ML-r2SCAN gives an orthorhombic TiY₂O₆(100) slab in P2₁2₁2₁ a valence band maximum below the vacuum level of 5.88 eV.